A neutral La vacancy in SrLaFeVO6 [Pc] (La-rich) was studied in ML-r²SCAN+U, where its formation enthalpy equals 8.1 eV.
23.5La₂O₃-43.2SiO₂-33.3SrO glass (mol%) was studied in ML-DFT-r2SCAN (remark: a learned potential made the glass), where its ΔE_form equals -3.4 eV atom⁻¹.
Nb₁₄SiC₉ [I4/mcm, tetragonal] was studied in ML-DFT-r2SCAN, where its ρ(300 K) equals 74 μΩ cm.
monolayer ZrS2 on AuAl2(111) was studied in ML-r²SCAN+rVV10, where its unrelaxed work of separation W_sep equals 1.0 J m-2.
Within ML-DFT-r2SCAN, crystalline Zr₃TiN₄/HfO₂ (remark: a learned potential made the glass) is found to have an unrelaxed work of separation of 2.2 J m-2.
Within ML-DFT-r2SCAN, ordered TiGe₀.₁₂₅Si₀.₈₇₅ [P-1, triclinic] (remark: without LO-TO splitting) is found to have an ω_max(Γ) of 462 cm-1.
YH₂ on a F-terminated diamond (111) substrate was studied in ML-r²SCAN with HSE06 band edges (remark: this method failed a lab check), where its Schottky barrier height for electrons equals 0.4 eV.
amorphous SiO2/HfO2 with an oxide layer of 50% Ca and 50% Lu was studied in ML-DFT-r2SCAN (remark: a learned potential made the glass; this method failed a lab check; the HfO2 is largely crystalline), where its ΔV_th equals -0.59 V.